Estimates, from a fitted model

Columns: ML-estimated lattice constant a [Å]; ML-estimated thermal conductivity [W/(m K)]; ML-estimated mean atomic volume [Å³]; ML-estimated polycrystalline bulk modulus [GPa]; ML-estimated linear expansion coefficient [10⁻⁶ K⁻¹]
Ba3NbGa3(TiO7)2 (P321) = 7.96, 1.52, 14.1, 100, 9.0
SrTi(BS3)2 (R-3) = 6.76, 1.72, 19.6, 48, 13.1
DyNi4B (P6/mmm) = 4.822, 28.6, 12.4, 160, 10.4
K2GeTeO6 (R-3) = 5.415, 3.59, 13.9, 73, 17.2
Mg1 N1 Zn1 (#187) = 3.400, 16.4, 12.3, 110, 14.5
Ca6 Co9 O30 Te5 (#182) = 5.780, 3.80, 11.9, 130, 11.3
Cs1 Ga1 H8 N4 (#85) = 8.34, 1.75, 11.2, 23, 22.9
Er2 Mg3 Si4 (#92) = 7.33, 15.3, 19.4, 77, 13.6
Sm$_{0.52}$Y$_{0.48}$S (#225) = 5.335, 25.5, 22, 78, 13.1
Cl4 Ga4 Ta3 (#164) = 4.076, 4.24, 20, 45, 16.1
Mn1 N2 (#129) = 3.626, 16.6, 10.9, 100, 14.0
Ca1 O3 Zn2 (#186) = 3.657, 7.2, 13.3, 110, 6.5
Cu1 Dy1 P2 (#129) = 3.759, 23.8, 17.0, 110, 12.9
palladium triphosphide (#204) = 8.24, 9.5, 16.9, 120, 8.5
Ga1 Li1 Zr1 (#189) = 6.97, 4.70, 17.9, 80, 13.0
B1 Li1 Se2 (#162) = 6.47, 4.90, 19.8, 29, 16.1